{"formula": "In0.5625Al0.4375As0.125P0.875–AlAsSb (93.75% Sb) heterointerface, coherently strained to (001)-oriented In0.75Al0.25As", "xc": "ML-HSE06+SOC", "remark": "this method failed a lab check", "valence band lineup (In0.5625Al0.4375As0.125P0.875 measured from AlAs0.0625Sb0.9375) [eV]": -0.70}